Estimates, from a fitted model

ML-estimated direct gap [electron-volts]
Ba2Pt3O8: 2.34
Y4Mg2CdS9: 2.89
Sr1.5861Hg0.1379H2.447Cl: 3.74
Ca3Ce3N5: 1.54
CrTeBr: 1.26
Sm1.3In0.7S3: 2.02
Sn0.7In0.3S: 1.42
K2MgBr4: 5.96